Learned estimates of DFT results:

Crystal & Theory & Remark & Effective work function [eV] \\
\hline
Pd$_3$W on top of a-Al$_2$O$_3$ & ML-DFT-r2SCAN & a learned potential made the glass; this method failed a lab check & 4.67 \\
crystalline V3Zr on amorphous HfO2 & ML-DFT-r2SCAN & a learned potential made the glass; this method failed a lab check & 3.59 \\